Rough figures, taken from calculations and perturbed at random

Compound, Symmetry, System, Method, Remark, Result
HfO2, Pca21, "Nb_Hf with a neighbouring V_Hf [-3], polar orthorhombic", approximate r2SCAN, The r2SCAN search in the smaller supercell gave a path whose top lies 0.3 eV above this path's highest saddle in that same cell, long-range migration barrier (along [0 0 1]) 2.82 eV
quartz-type GeO2, -, mobile interstitial La [+3], approximate HSE06, -, energy barrier for diffusion (excluding formation) (along [0 0 1]) 0.57 eV